{"formula": "ZnCdSe (37.5% Zn)/GaAs heterojunction, coherently strained to (001)-oriented In0.4375Ga0.5625As", "xc": "ML-HSE06 + spin-orbit coupling", "remark": "this method failed a lab check", "electron barrier from the first layer into the second [eV]": 0.14}
{"formula": "AlAsSb (87.5% Sb)/InAs heterojunction, coherently strained to (110)-oriented GaSb", "xc": "ML-HSE06 + spin-orbit coupling", "remark": "this method failed a lab check", "electron barrier from the first layer into the second [eV]": -1.42}
{"formula": "In0.625Ga0.375As0.4375P0.5625/AlAsSb (75% Sb) heterojunction, coherently strained to (001)-oriented InP", "xc": "ML-HSE06 + spin-orbit coupling", "remark": "this method failed a lab check", "electron barrier from the first layer into the second [eV]": 0.68}
{"formula": "InGaP (50% In)/SiGe (87.5% Ge) heterojunction, coherently strained to (001)-oriented GaAs", "xc": "ML-HSE06 + spin-orbit coupling", "remark": "this method failed a lab check", "electron barrier from the first layer into the second [eV]": -0.17}
{"formula": "CdSTe (6.25% Te)/In0.5625Ga0.4375As0.375Sb0.625 heterojunction, coherently strained to (001)-oriented InP", "xc": "ML-HSE06 + spin-orbit coupling", "remark": "this method failed a lab check", "electron barrier from the first layer into the second [eV]": 0.24}
{"formula": "Ge/Ge heterojunction, coherently strained to (001)-oriented GaAs", "xc": "ML-HSE06 + spin-orbit coupling", "remark": "this method failed a lab check", "electron barrier from the first layer into the second [eV]": 0.00}
{"formula": "AlAs/SiGe (93.75% Ge) heterojunction, coherently strained to (001)-oriented Al0.875Ga0.125As", "xc": "ML-HSE06 + spin-orbit coupling", "remark": "this method failed a lab check", "electron barrier from the first layer into the second [eV]": -0.01}
{"formula": "SiSn (6.25% Sn)/SiGe (34.375% Ge) heterojunction, coherently strained to (001)-oriented Ge", "xc": "ML-HSE06 + spin-orbit coupling", "remark": "this method failed a lab check", "electron barrier from the first layer into the second [eV]": 0.15}
{"formula": "In0.3125Ga0.6875As0.6875P0.3125/InGaP (50% In) heterojunction, coherently strained to (001)-oriented AlAs0.75P0.25", "xc": "ML-HSE06 + spin-orbit coupling", "remark": "this method failed a lab check", "electron barrier from the first layer into the second [eV]": 0.28}
{"formula": "AlAs/HgMgS (56.25% Hg) heterojunction, coherently strained to (001)-oriented GaAs", "xc": "ML-HSE06 + spin-orbit coupling", "remark": "this method failed a lab check", "electron barrier from the first layer into the second [eV]": -1.01}
{"formula": "Hg0.3125Zn0.6875S0.625Se0.375/Al0.4375Ga0.5625As0.8125Sb0.1875 heterojunction, coherently strained to (110)-oriented GaAs", "xc": "ML-HSE06 + spin-orbit coupling", "remark": "this method failed a lab check", "electron barrier from the first layer into the second [eV]": 0.80}
{"formula": "In0.0625Al0.9375As0.6875Sb0.3125/InAsSb (50% Sb) heterojunction, coherently strained to (001)-oriented InAs", "xc": "ML-HSE06 + spin-orbit coupling", "remark": "this method failed a lab check", "electron barrier from the first layer into the second [eV]": -0.70}
{"formula": "CdS0.8125Se0.1875/In0.25Al0.75As0.625Sb0.375 on MgSe0.9375Te0.0625(001)", "xc": "ML-HSE06 + spin-orbit coupling", "remark": "this method failed a lab check", "electron barrier from the first layer into the second [eV]": 1.04}
{"formula": "AlGaP (18.75% Al)/Al0.8125Ga0.1875As0.25P0.75 heterojunction, coherently strained to (110)-oriented GaP", "xc": "ML-HSE06 + spin-orbit coupling", "remark": "this method failed a lab check", "electron barrier from the first layer into the second [eV]": -0.42}
{"formula": "InP/AlAsSb (56.25% Sb) heterojunction, coherently strained to (001)-oriented AlSb", "xc": "ML-HSE06 + spin-orbit coupling", "remark": "this method failed a lab check", "electron barrier from the first layer into the second [eV]": 0.66}
{"formula": "CdSe/Al0.625Ga0.375As0.8125Sb0.1875 heterojunction, coherently strained to (001)-oriented InP", "xc": "ML-HSE06 + spin-orbit coupling", "remark": "this method failed a lab check", "electron barrier from the first layer into the second [eV]": 1.00}
{"formula": "Si0.0625Ge0.9375/Ge on Ge(110)", "xc": "ML-HSE06 + spin-orbit coupling", "remark": "this method failed a lab check", "electron barrier from the first layer into the second [eV]": 0.01}
{"formula": "InGaAs (93.75% In)/InAlSb (6.25% In) heterojunction, coherently strained to (001)-oriented GaSb", "xc": "ML-HSE06 + spin-orbit coupling", "remark": "this method failed a lab check", "electron barrier from the first layer into the second [eV]": 1.41}
{"formula": "SiGe (3.125% Ge)/AlGaAs (56.25% Al) heterojunction, coherently strained to (001)-oriented Si0.875Ge0.125", "xc": "ML-HSE06 + spin-orbit coupling", "remark": "this method failed a lab check", "electron barrier from the first layer into the second [eV]": 0.43}
{"formula": "AlGaN (37.5% Al)/InGaN (25% In) heterojunction, coherently strained to (0001)-oriented In0.3125Al0.6875N", "xc": "ML-HSE06 + spin-orbit coupling", "remark": "this method failed a lab check", "electron barrier from the first layer into the second [eV]": -0.96}
{"formula": "InGaAs (75% In)/In0.1875Al0.25Ga0.5625As0.25Sb0.75 heterojunction, coherently strained to (001)-oriented AlAs0.5625P0.4375", "xc": "ML-HSE06 + spin-orbit coupling", "remark": "this method failed a lab check", "electron barrier from the first layer into the second [eV]": 0.55}
{"formula": "ZnCdSe (12.5% Zn)/AlAsP (6.25% P) heterojunction, coherently strained to (110)-oriented Ge", "xc": "ML-HSE06 + spin-orbit coupling", "remark": "this method failed a lab check", "electron barrier from the first layer into the second [eV]": 0.79}
{"formula": "Al0.5Ga0.5As0.625P0.375/GaAs0.6875P0.3125 on GaAs(110)", "xc": "ML-HSE06 + spin-orbit coupling", "remark": "this method failed a lab check", "electron barrier from the first layer into the second [eV]": -0.15}
{"formula": "In0.1875Ga0.8125As0.5P0.5/SiGe (31.25% Ge) heterojunction, coherently strained to (001)-oriented Ge", "xc": "ML-HSE06 + spin-orbit coupling", "remark": "this method failed a lab check", "electron barrier from the first layer into the second [eV]": -0.52}